ML-r²SCAN gives Er$_{2}$Se$_{4}$Te (space group Pnma) an incompressibility of 48.0 GPa. ML-r2SCAN+rVV10 predicts that Ag$_{2}$BeSe$_{4}$Si (space group I$\bar{4}$) has an incompressibility of 65 GPa.